Machine-learning estimates, not calculations

[estimated r2SCAN+rVV10] I4/mcm CoSn2(110) on Pm-3m TmIn3(110): interface separation energy = 2 J m⁻²